Estimated by a model fitted to DFT

baddeleyite-type HfO2, substitutional Ca on the Hf site neighboring the vanadium interstitial | ML-HSE06 | association energy (> 0 is attractive) for Ca_Hf^2- + vanadium_i^0 -> (Ca_Hf–vanadium_i)^2- 0.4 eV
4H-SiC, C on Si's site next to interstitial Fe | ML-estimated HSE06 | binding energy of the pair in charge state +1 1.18 eV